Neural-network predictions for real and hypothetical materials

formula	symmetry	case	theory	surface energy γ [J/m^2]
NaMoO2	Cmcm	(011) surface	ML-r²SCAN+U	1.20